* amorphous Ge24Si21Ga11Te44: ML-r²SCAN+D3 (remark: a learned potential made the glass) formation energy 0.00 eV per atom
* a-Ge-Se-As (36 at.% Se and 15 at.% As, balance Ge): ML-r²SCAN+D3 (remark: a learned potential made the glass) formation energy -0.04 eV per atom
* a-Se-S (22 at.% S, balance Se): ML-r²SCAN+D3 (remark: a learned potential made the glass) formation energy 0.08 eV per atom
* amorphous Te9Sb8Se83: ML-r²SCAN+D3 (remark: a learned potential made the glass) formation energy 0.05 eV per atom
* amorphous silicon magnesium titanium oxide (Mg/(Si+Mg+Ti) = 0.39, Ti/(Si+Mg+Ti) = 0.14): ML-r²SCAN (remark: a learned potential made the glass) formation energy -2.96 eV per atom
* a-Ga-Ge-Se-As (19 at.% Ge, 16 at.% Se and 6 at.% As, balance Ga): ML-r²SCAN+D3 (remark: a learned potential made the glass) formation energy -0.31 eV per atom
* a-Se-Ge-Al (27 at.% Ge and 15 at.% Al, balance Se): ML-r²SCAN+D3 (remark: a learned potential made the glass) formation energy -0.42 eV per atom
* amorphous As11Sb5Se84: ML-r²SCAN+D3 (remark: a learned potential made the glass) formation energy 0.04 eV per atom
* amorphous La47Te25Al23Ti5 oxynitride with 28% N: ML-r²SCAN (remark: a learned potential made the glass) formation energy -2.44 eV per atom
* amorphous lanthanum silicon aluminum oxide (Si/(La+Si+Al) = 0.32, Al/(La+Si+Al) = 0.09): ML-r²SCAN (remark: a learned potential made the glass) formation energy -3.46 eV per atom
* a-As-Ge-S-Se (32 at.% Ge, 27 at.% S and 3 at.% Se, balance As): ML-r²SCAN+D3 (remark: a learned potential made the glass) formation energy -0.04 eV per atom
* amorphous Ge15S50Se35: ML-r²SCAN+D3 (remark: a learned potential made the glass) formation energy -0.05 eV per atom
* amorphous silicon tantalum titanium oxide (Ta/(Si+Ta+Ti) = 0.23, Ti/(Si+Ta+Ti) = 0.05): ML-r²SCAN (remark: a learned potential made the glass) formation energy -2.94 eV per atom
* a-Te-Ge-Sb (14 at.% Ge and 10 at.% Sb, balance Te): ML-r²SCAN+D3 (remark: a learned potential made the glass) formation energy 0.06 eV per atom
* a-Se-As-Ga (25 at.% As and 7 at.% Ga, balance Se): ML-r²SCAN+D3 (remark: a learned potential made the glass) formation energy -0.09 eV per atom
* amorphous Ti54Si38Fe8 oxide: ML-r²SCAN (remark: a learned potential made the glass) formation energy -2.88 eV per atom